Estimated by a model fitted to DFT

Within ML-estimated HSE06, Pd occupying one C site next to As at a site normally held by Si in 4H-SiC is found to have a binding energy (positive if they attract) (As_Si(+1) + Pd_C(-2) → As_Si–Pd_C(-1)) of 1.65 eV.
Within surrogate HSE06, the Cu interstitial with a single Li atom replacing Ga as its nearest neighbour in wurtzite GaN is found to have a binding energy of the +1 complex of 2.89 eV.
The Ga_Si-V_Si pair in β-Si3N4 was studied in ML-predicted HSE06, where its energy lowering upon pairing, Ga_Si(-1) + v_Si(-3) → Ga_Si–v_Si(-4) equals -1.26 eV.
The B_Al-Al_i pair in w-AlN was studied in ML-predicted HSE06, where its energy gain upon B_Al(0) + Al_i(-1) → B_Al–Al_i(-1) equals 2.61 eV.
Within ML-predicted HSE06, substitutional silver on the silicon sublattice next to a silicon vacancy in diamond cubic Si in Fd-3m is found to have a binding energy, neutral complex from neutral partners of 3.02 eV.
O on As's site next to Ta on Ga's site in cubic GaAs was studied in estimated HSE06, where its energy gain upon O_As(-1) + Ta_Ga(0) → O_As–Ta_Ga(-1) equals 0.95 eV.
Substitutional S on the O site next to one Hf atom in place of a host Mg atom in MgO in Fm-3m was studied in ML-HSE06, where its charge-neutral pair binding energy equals 0.48 eV.
One Cd atom in place of a host Zr atom paired with Fe at a site normally held by Zr at nearest-neighbour distance in Hf0.5Zr0.5O2 in hafnia's polar orthorhombic form, with Hf and Zr in alternate (001) planes was studied in ML-HSE06, where its complex binding energy with E_F at the conduction band's bottom equals -0.75 eV.
Within estimated HSE06, Mo on Si's site next to S on O's site in zircon-type HfSiO4 is found to have a neutral complex dissociation energy of 0.68 eV.
Within surrogate HSE06, an interstitial Li atom paired with the W_Ti substitutional defect at nearest-neighbour distance in rutile TiO2 is found to have a fixed-charge binding energy (q = 0) of 0.1 eV.
Within estimated HSE06, a Ni interstitial paired with interstitial Zn in wurtzite ZnO in P63mc is found to have a binding energy of the neutral pair of 0.47 eV.
P occupying one Hf site and Ca substituting for Hf on neighbouring sites in monoclinic HfO2 in P21/c was studied in estimated HSE06, where its neutral complex dissociation energy equals 3.81 eV.
C in place of one Si atom next to a K atom occupying a Si site in α-quartz SiO2 was studied in estimated HSE06, where its association energy for C_Si(0) + K_Si(-3) → C_Si–K_Si(-3) equals 1.42 eV.
Within ML-predicted HSE06, the Cd_Ga-Ge_Zn pair in InGaZnO4 in P2/m (an ordered alloy) is found to have a reaction energy gain for Cd_Ga(-1) + Ge_Zn(+2) → Cd_Ga–Ge_Zn(+1) of 0.79 eV.
Within estimated HSE06, a complex of a C_N substitution and calcium at a boron site in cubic BN is found to have a pair binding energy at total charge 0 of 1.48 eV.
Within estimated HSE06, an extra, interstitial hydrogen atom beside scandium in place of one gallium atom in β-Ga2O3 is found to have a binding energy (positive if they attract) (between neutral defects) of 0.09 eV.